Estimated by a model fitted to DFT

With ML-estimated HSE06, we obtain for C on O's site next to Mn on Hf's site in baddeleyite-type HfO2 (remark: shallow levels aren't counted) a E(+5/+4) − E_VBM of 1.84 eV.